Surrogate-model predictions

ML-predicted HSE06 run on baddeleyite-type HfO2, nearest-neighbor pair of In at a Hf site and C substituting for Hf (remark: shallow levels aren't counted) finished: +2/+1 thermodynamic level (from VBM) = 0.5 eV
ML-HSE06 run on Hf0.5Zr0.5O2 in hafnia's polar orthorhombic form, with Hf and Zr in alternate (001) planes, one H atom in an interstitial position with Ga occupying one Zr site as its nearest neighbour (remark: shallow levels aren't counted) finished: ε(0/-2) referenced to the valence band edge = 4.23 eV
surrogate HSE06 run on orthorhombic Si2N2O, Sr on the Si sublattice adjacent to substitutional S on the O site (remark: shallow levels aren't counted) finished: (-1/-2) level measured from the valence band maximum = 3.38 eV
ML-estimated HSE06 run on α-quartz SiO2, Al on Si's site next to N on O's site (remark: shallow levels aren't counted) finished: transition level above valence band (+3/+2) = 0.53 eV
surrogate HSE06 run on cuprite Cu2O, complex of barium replacing a copper atom and a W_Cu substitution (remark: shallow levels aren't counted) finished: transition level above valence band (+2/+1) = 1.06 eV
ML-HSE06 run on c-Si, complex formed by vanadium at a substitutional site and Sb at a substitutional site (remark: shallow levels aren't counted) finished: charge-state transition level (2+/+) referenced to the VBM = 0.12 eV
surrogate HSE06 run on rhombohedral LaAlO3, P_O-Cr_i pair (remark: shallow levels aren't counted) finished: position of the +4/+3 level above the VBM = 1.55 eV
surrogate HSE06 run on wurtzite ZnO, Ge on the Zn sublattice with a single Cl atom replacing O as its nearest neighbour (remark: shallow levels aren't counted) finished: thermodynamic +3/+1 level above the valence band = 1.71 eV